These calculated values have been blurred a little, so none is exact.

The approximate HSE06 (VASP, unrelaxed) prediction for the electron Schottky barrier shift ΔφBn of the Sn_Ge substitutional defect with 3 Ti, 1 Ge and 2 Si nearest neighbors at site 3 in plane 1 of Si0.5Ge0.5/a-Ti0.62(Si,Ge)0.38 interface sample 3 is about 0.22 eV.
As for the Si/amorphous Ti0.50Si0.50 interface (sample 23) with Sb in place of Si at site 3 of layer 2 (neighboring atoms: 2 Ti and 3 Si), the electron Schottky barrier shift ΔφBn with approximate HSE06 with spin–orbit coupling comes out at about -0.44 eV.
With exchange and correlation described by approximate HSE06 with spin–orbit coupling, the electron Schottky barrier shift ΔφBn for B_Si at the a-Ti0.62(Si,Ge)0.38/Si0.5Ge0.5 contact (sample 1, plane 4, site 2, neighbours: 2 Ge, 2 Si) is 0.68 eV.
Within the approximate r²SCAN (Ansatz, on VASP's structure, k points: 4) approximation, the electron Schottky barrier shift ΔφBn for S for Si in plane 2 (site 1, with 4 Si as neighbours) at a contact of amorphous Ti0.50Si0.50 on Si, sample 19 takes the value about -0.37 eV.
Checked the approximate HSE06 with spin–orbit coupling electron Schottky barrier shift ΔφBn for silicon contacted by amorphous Pt0.50Si0.50 (sample 4) with S in place of Si at site 2 of plane 2 (4 neighboring Si atoms) and got -0.8 eV.
The approximate HSE06 with spin–orbit coupling result for the electron Schottky barrier shift ΔφBn of the Al-doped a-Ti0.50(Si,Ge)0.50/Si0.5Ge0.5 contact (sample 13, dopant on Ge site 3 in plane 5, with 1 Ge and 3 Si neighbors) is 0.8 eV.
The approximate r²SCAN (Ansatz, unrelaxed) prediction for the electron Schottky barrier shift ΔφBn of substitutional P on Si site 4 (1 Ni, 2 Ge and 2 Si neighbors) in plane 2 of the amorphous Ni0.50(Si,Ge)0.50/Si0.5Ge0.5 interface (sample 4) is about -0.11 eV.
System: the aluminum interstitial at site 1 (1 Ti, 2 Ge and 2 Si neighbours) in an amorphous Ti0.50(Si,Ge)0.50 contact layer on Si0.5Ge0.5 (sample 12); functional: approximate r²SCAN (VASP, relaxed); electron Schottky barrier shift ΔφBn: -0.3 eV.
The entry for Al for Ge in plane 1 (site 2, with 3 Ti, 2 Ge and 1 Si as neighbours) at a contact of amorphous Ti0.50(Si,Ge)0.50 on Si0.5Ge0.5, sample 10 records the approximate r²SCAN (Ansatz, unrelaxed, cells: 4, k points: 2) electron Schottky barrier shift ΔφBn as about 0.03 eV.
In approximate r²SCAN (Ansatz, unrelaxed), the electron Schottky barrier shift ΔφBn associated with the Si/amorphous Ti0.50Si0.50 interface (sample 14) with C in place of Si at site 4 of layer 2 (neighboring atoms: 3 Ti and 3 Si) is 0.00 eV.
What does approximate HSE06 with spin–orbit coupling give for the electron Schottky barrier shift ΔφBn of the In-doped a-Ti0.50(Si,Ge)0.50/Si0.5Ge0.5 contact (sample 10, dopant on Ge site 3 in plane 3, with 2 Ge and 2 Si neighbors)? 0.25 eV.
